amorphous Co-Zr-B (9 at.% Zr and 7 at.% B, balance Co) was studied in ML-r2SCAN (remark: a learned potential made the glass), where its formation energy equals 0.0 eV/atom.

Within ML-r2SCAN+rVV10, amorphous Al-Si-B-O (cation ratio Al:Si:B = 76:15:9) (remark: a learned potential made the glass) is found to have a formation energy of -3.1 eV/atom.

amorphous Se-Sn-Te (33 at.% Sn and 21 at.% Te, balance Se) was studied in ML-r2SCAN+rVV10 (remark: a learned potential made the glass), where its formation energy equals -0.2 eV/atom.

Within ML-r2SCAN+rVV10, amorphous As47C37H10N6 at 2.246 g/cm³ (remark: a learned potential made the glass) is found to have a formation energy of 0.3 eV/atom.

amorphous Hf68W32 oxynitride with 15% N was studied in ML-r2SCAN+rVV10 (remark: a learned potential made the glass), where its formation energy equals -2.9 eV/atom.

Within ML-r2SCAN+rVV10, amorphous C87H13 at 2.259 g/cm³ (remark: a learned potential made the glass) is found to have a formation energy of 0.5 eV/atom.

amorphous B-N-Ti-H (29 at.% N, 26 at.% Ti and 13 at.% H, balance B, ρ = 2.375 g/cm³) was studied in ML-r2SCAN+rVV10 (remark: a learned potential made the glass), where its formation energy equals -0.9 eV/atom.

amorphous Co-Fe-N-Zr (35 at.% Fe, 22 at.% N and 8 at.% Zr, balance Co) was studied in ML-r2SCAN (remark: a learned potential made the glass), where its formation energy equals -0.1 eV/atom.